Machine-learning estimates, not calculations

tungstenite (WS2) (P63/mmc), Ca_W-Ca_W complex by surrogate HSE06 => binding energy with the Fermi level at mid-gap 0.47 eV
4H-SiC, As_C-N_i complex by ML-estimated HSE06 => binding energy with the Fermi level at the conduction band's bottom 0.38 eV
tetragonal SrTiO3, Fe_Ti-H_i complex by surrogate HSE06 => binding energy for E_F pinned at the conduction band's bottom 0.25 eV
Hf0.5Zr0.5O2 in hafnia's polar orthorhombic form, with Hf and Zr in alternate (001) planes, first-neighbour pair formed by one Na atom in place of a host Hf atom and the Hf vacancy by ML-estimated HSE06 => fixed-charge binding energy for Na_Hf(-3) + v_Hf(-4) → Na_Hf–v_Hf(-7) -1.3 eV
monoclinic HfO2, 1NN complex of Fe at an interstitial site with the Ba-on-Hf substitution by surrogate HSE06 => binding energy for all-neutral constituents 4.33 eV
hexagonal La2O3 (P-3m1), nearest-neighbor pair of a chlorine interstitial and a Be_La substitution by estimated HSE06 => binding energy, neutral complex from neutral partners 2.5 eV
anatase TiO2, Ca_Ti-Cr_i complex by estimated HSE06 => pair binding energy (Ca_Ti(0) + Cr_i(+4) → Ca_Ti–Cr_i(+4)) 1.17 eV
α-Al2O3, La atom occupying an Al site beside Ga at an Al site by ML-HSE06 => binding energy with pair and constituents neutral 0.1 eV